Compound	Space group	Method	Estimated band gap [eV]
Cs2YInI6	#225	ML-r2SCAN+rVV10	2.45
Ce4AsSe3	#166	ML-DFT-r2SCAN	0.00
Hf3Co4P4	#6	ML-DFT-r2SCAN	0.00
Cs2NaTaTe4	#121	ML-r2SCAN+rVV10	1.56